# Machine-learning estimates for materials that may not exist

Calculations on a Mg2Y/AlAs(110) Schottky contact with ML-r2SCAN with HSE06 band edges (remark: this method failed a lab check) yield an electron injection barrier of 0.59 eV.

With ML-r2SCAN with HSE06 band edges, we obtain for a ZrCr2/H-terminated diamond(001) Schottky contact (remark: this method failed a lab check) an electron injection barrier of 3.62 eV.

Calculations on a Ta3Au/Si(110) Schottky contact, with Hf segregated at the interface with ML-r2SCAN with HSE06 band edges (remark: this method failed a lab check) yield an electron injection barrier of 0.36 eV.

With ML-r2SCAN with HSE06 band edges, we obtain for a ScRh/Si(110) Schottky contact (remark: this method failed a lab check) an electron injection barrier of 0.36 eV.